monoclinic praseodymium niobium carbide (PrNb5C6) in C2/m, No. 12 by ML-r2SCAN -> plasma energy 4.4 eV